# ML estimates for real and hypothetical materials (not first-principles results)

According to ML-r²SCAN, a-SiLaOxNy (Si:La = 70:30, O:N = 68:32) (remark: a learned potential made the glass) has an estimated gap with tail states of 3.3 eV. According to ML-r²SCAN, amorphous Se46Al36Sr18 oxynitride with 39% N (remark: a learned potential made the glass) has an estimated gap with tail states of 2.6 eV. At the ML-r²SCAN level, a-SiAlYOxNy (Si:Al:Y = 69:25:6, O:N = 82:18) (remark: a learned potential made the glass) shows an estimated gap with tail states of 3.8 eV. According to ML-HSE, amorphous La49Si47Ti4 oxynitride with 17% N (remark: a learned potential made the glass) has an estimated gap with tail states of 4.3 eV. At the ML-HSE level, a-Si0.56Al0.36Ti0.08O1.82 (remark: a learned potential made the glass) shows an estimated gap with tail states of 4.6 eV. At the ML-HSE level, amorphous Pb69Mg31 oxide (remark: a learned potential made the glass) shows an estimated gap with tail states of 2.8 eV. At the ML-HSE level, a-Si0.31Se0.69 (remark: a learned potential made the glass) shows an estimated gap without tail states of 3.0 eV. According to ML-HSE, a-Ga0.03Si0.07Se0.9 (remark: a learned potential made the glass) has an estimated gap without tail states of 2.2 eV. According to ML-r2SCAN+D3, a-Ge0.45Se0.46S0.09 (remark: a learned potential made the glass) has an estimated gap without tail states of 1.6 eV. According to ML-HSE, a-Sb0.26Se0.33S0.41 (remark: a learned potential made the glass) has an estimated gap without tail states of 1.7 eV. According to ML-r2SCAN+D3, amorphous Sb20Ge21Se59 (remark: a learned potential made the glass) has an estimated gap without tail states of 1.6 eV. At the ML-r²SCAN level, a-Si0.4Al0.39Ti0.21O1.805 (remark: a learned potential made the glass) shows an estimated gap with tail states of 3.1 eV. According to ML-HSE, a-Al0.83Si0.1La0.07O1.55 (remark: a learned potential made the glass) has an estimated gap with tail states of 5.4 eV. At the ML-HSE level, Si-Al-Ca-O glass (cation ratio Si:Al:Ca = 69:17:14) (remark: a learned potential made the glass) shows an estimated gap with tail states of 5.7 eV. According to ML-r2SCAN+D3, a-Ge0.19Si0.18Te0.63 (remark: a learned potential made the glass) has an estimated gap without tail states of 1.1 eV. According to ML-HSE, a-Si0.75Mg0.19La0.06O1.78 (remark: a learned potential made the glass) has an estimated gap with tail states of 5.6 eV. At the ML-r2SCAN+D3 level, a-Ge0.33Si0.15Te0.17S0.35 (remark: a learned potential made the glass) shows an estimated gap without tail states of 1.5 eV. At the ML-r2SCAN+D3 level, amorphous Sb17Si5Se67S11 (remark: a learned potential made the glass) shows an estimated gap without tail states of 1.3 eV. According to ML-r²SCAN, a-Si0.84La0.16O1.92 (remark: a learned potential made the glass) has an estimated gap with tail states of 4.6 eV. According to ML-HSE, a-SiMgOxNy (Si:Mg = 95:5, O:N = 64:36) (remark: a learned potential made the glass) has an estimated gap with tail states of 4.6 eV. According to ML-r²SCAN, amorphous Si46Y32Al22 oxynitride with 37% N (remark: a learned potential made the glass) has an estimated gap with tail states of 3.5 eV. At the ML-r²SCAN level, a-Al0.51Si0.37Sc0.12O1.685 (remark: a learned potential made the glass) shows an estimated gap with tail states of 4.3 eV. According to ML-r²SCAN, a-SiAlOxNy (Si:Al = 70:30, O:N = 89:11) (remark: a learned potential made the glass) has an estimated gap with tail states of 4.1 eV. According to ML-HSE, a-Si0.75La0.19Sc0.06O1.875 (remark: a learned potential made the glass) has an estimated gap with tail states of 5.8 eV. At the ML-HSE level, a-Ga0.38Ge0.38Te0.24 (remark: a learned potential made the glass) shows an estimated gap without tail states of 1.6 eV. According to ML-r²SCAN, a-Al0.42Si0.33Y0.25O1.665 (remark: a learned potential made the glass) has an estimated gap with tail states of 4.5 eV. At the ML-r²SCAN level, amorphous Sb87Ta13 oxynitride with 9% N (remark: a learned potential made the glass) shows an estimated gap with tail states of 2.4 eV. According to ML-r2SCAN+D3, a-Ga0.1Ge0.13Sb0.28Te0.49 (remark: a learned potential made the glass) has an estimated gap without tail states of 1.0 eV. According to ML-HSE, amorphous Si60Al26Ta8Ti6 oxynitride with 28% N (remark: a learned potential made the glass) has an estimated gap with tail states of 3.5 eV. According to ML-r²SCAN, a-YSiOxNy (Y:Si = 59:41, O:N = 60:40) (remark: a learned potential made the glass) has an estimated gap with tail states of 3.2 eV. According to ML-r²SCAN, a-MgSiLaOxNy (Mg:Si:La = 43:31:26, O:N = 60:40) (remark: a learned potential made the glass) has an estimated gap with tail states of 2.7 eV. According to ML-r²SCAN, a-SiYLaOxNy (Si:Y:La = 61:28:11, O:N = 64:36) (remark: a learned potential made the glass) has an estimated gap with tail states of 3.4 eV.